Estimated by a model fitted to DFT

Calculations on Ni_i-Si_Hf in ferroelectric orthorhombic hafnia with ML-HSE06 yield a binding energy (positive if they attract) (Si_Hf(0) + Ni_i(+1) → Si_Hf–Ni_i(+1)) of 1.26 eV.